Surrogate-model predictions

Cu$_{3}$Ge(001)/In$_{4}$Se$_{3}$(100)
functional: ML-r2SCAN+rVV10
remark: this method failed a lab check: work of separation
separation work: 1.4 J m⁻²

Ta$_{5}$Ge$_{3}$(101)/Pd$_{2}$Ge(11$\bar{2}$1)
functional: ML-r2SCAN+rVV10
separation work: 3.4 J m⁻²

Ru(0001)/Nb-terminated Nb$_{2}$AlC(0001) (211 MAX structure) interface
functional: ML-r2SCAN+rVV10
remark: this method has passed no lab check, and failed one on pairs that react
ideal work of separation (W$_{sep}$): 5.9 J m⁻²

SnTe(100)/Ca$_{2}$Sn(100)
functional: ML-r2SCAN+rVV10
separation work: 1.1 J m⁻²

SnSe(010) (Cmcm)/PdP$_{2}$O$_{6}$(010)
functional: ML-r2SCAN+rVV10
separation work: 0.5 J m⁻²

LiBr(110)/Gd$_{2}$O$_{3}$(110)
functional: ML-r2SCAN+rVV10
separation work: 0.9 J m⁻²

V$_{3}$Sn(100)/NdSb(100)
functional: ML-r2SCAN+rVV10
separation work: 1.8 J m⁻²

Ni$_{3}$Si(110)/SiO$_{2}$(101) (P4$_{1}$2$_{1}$2)
functional: ML-r2SCAN+rVV10
remark: this method failed a lab check: work of separation
separation work: 2.5 J m⁻²

Rh(100)/TiC(100)
functional: ML-r2SCAN+rVV10
separation work: 3.7 J m⁻²

Fm-3m Co(111) on C2/m MgV2O6(001)
functional: ML-r2SCAN+rVV10
remark: this method failed a lab check: work of separation
separation work: 1.4 J m⁻²

Ca(111)/LaGaO$_{3}$(120) (orthorhombic perovskite structure) interface
functional: ML-r2SCAN+rVV10
remark: this method failed a lab check: a work of adhesion's change between two substrates
ideal work of separation (W$_{sep}$): 2.1 J m⁻²

Cu$_{2}$ZnSiTe$_{4}$(110)/CuInSe$_{2}$(110)
functional: ML-r2SCAN+rVV10
separation work: 0.8 J m⁻²

Nb$_{5}$Se$_{4}$(100)/HgF$_{2}$(111)
functional: ML-r2SCAN+rVV10
remark: this method failed a lab check: work of separation
separation work: 1.9 J m⁻²

Sc$_{2}$C(10$\bar{1}$0)/TiGe$_{2}$(010)
functional: ML-r2SCAN+rVV10
separation work: 2.6 J m⁻²

Re(0001)/Tm(0001)
functional: ML-r2SCAN+rVV10
separation work: 3.9 J m⁻²

TiAl(110)/CoSn(10$\bar{1}$0)
functional: ML-r2SCAN+rVV10
separation work: 3.1 J m⁻²

Ru$_{2}$Si(001)/ZrS$_{2}$(0001)
functional: ML-r2SCAN+rVV10
remark: this method failed a lab check: work of separation
separation work: 1.3 J m⁻²

Ni$_{3}$P(110)/La$_{2}$O$_{2}$Te(103)
functional: ML-r2SCAN+rVV10
remark: this method failed a lab check: work of separation
separation work: 1.3 J m⁻²

Pm-3m RuAl(110) on P63/mmc InGaO3(11-20)
functional: ML-r2SCAN+rVV10
remark: this method failed a lab check: work of separation
separation work: 2 J m⁻²

Ni$_{2}$B(211)/CrSBr(001)
functional: ML-r2SCAN+rVV10
remark: this method failed a lab check: work of separation
separation work: 0.4 J m⁻²

MgPd(100)/MnPt(001)
functional: ML-r2SCAN+rVV10
separation work: 3.3 J m⁻²

Fd-3m Si(110) on P-3m1 CaMg2As2(0001)
functional: ML-r2SCAN+rVV10
separation work: 1.1 J m⁻²

GaAs(100)/AlInP$_{2}$(001) [zincblende (100)]
functional: ML-r2SCAN+rVV10
separation work: 2.2 J m⁻²

NbPd$_{3}$(001)/PdF$_{4}$(100)
functional: ML-r2SCAN+rVV10
remark: this method failed a lab check: work of separation
separation work: 4.7 J m⁻²